These calculated values have been blurred a little, so none is exact

## wurtzite GaN, scandium on the gallium site next to a hydrogen atom at an interstitial site
approximate HSE06 results
binding energy of the -1 complex: 0.46 eV